# Values estimated by a neural network for materials that may not exist

Sb2Si2O7 (P-1, No. 2) by ML-r2SCAN => valence-band hole effective mass 5.2 m0